Machine-learning estimates, not calculations

| compound | symmetry | case | functional | result |
|---|---|---|---|---|
| 4H-SiC | - | complex of Au replacing a C atom and Cl replacing a Si atom | ML-predicted HSE06 | binding energy (attraction positive) for Au_C(-2) + Cl_Si(0) → Au_C–Cl_Si(-2) 3.13 eV |
| hexagonal La2O3 | P-3m1 | 1NN complex of C on the O sublattice with N substituting for O | ML-predicted HSE06 | complex binding energy, C_O(+4) + N_O(-1) → C_O–N_O(+3) 2.56 eV |
| germanium | - | N substituting for Ge next to Te at a Ge site | ML-HSE06 | neutral binding energy 2.14 eV |
| monoclinic ZrO2 | - | Sn substituting for Zr and a single Y atom replacing Zr on neighbouring sites | surrogate HSE06 | binding energy associated with Sn_Zr(0) + Y_Zr(-1) → Sn_Zr–Y_Zr(-1) 0.11 eV |